Estimated by a model fitted to DFT

Crystal & Theory & Remark & Work of separation [J/m²] \\
\hline
NbTe₄(111) on top of ZrMo₂(111) & ML-r2SCAN+rVV10 & - & 3.1 \\
Mo₂GaC(0001) on top of InF₃(101̄4) & ML-r2SCAN+rVV10 & this method failed a lab check: work of separation & 2.2 \\
Pm-3m TiIr3(110) on P-3m1 PtSe2(0001) & ML-r2SCAN+rVV10 & - & 1.9 \\
TmMg(100) on top of tetragonal ZrO₂(101) & ML-r2SCAN+rVV10 & this method failed a lab check: work of separation & 1.9 \\
NbIr(100) on top of BaTe₂(101) & ML-r2SCAN+rVV10 & this method failed a lab check: work of separation & 2.4 \\
SrPd₂(110) on top of Nb(110) & ML-r2SCAN+rVV10 & - & 3.2 \\
Cu₂ZnSnSe₄(100) on top of tetragonal BaTiO₃(100) & ML-r2SCAN+rVV10 & - & 0.4 \\
HgIn(011̄2) on top of Cs₂O(0001) & ML-r2SCAN+rVV10 & this method failed a lab check: work of separation & 0.5 \\
Ga(001) on top of CuSe₂(010) & ML-r2SCAN+rVV10 & - & 1 \\
LiPb(101̄1) on top of YSi(111) & ML-r2SCAN+rVV10 & - & 1.3 \\
Sc₃InN(110) on top of LaRu₂(110) & ML-r2SCAN+rVV10 & - & 3.2 \\
Rh(111) on top of V₅Si₃(100) & ML-r2SCAN+rVV10 & - & 5.6 \\